Estimated by a model fitted to DFT

PtAl(110) on an AlAsO4(01-12) substrate by ML-estimated r2SCAN+rVV10 (remark: this method failed a lab check: work of separation) → interfacial work of separation 1.9 J m-2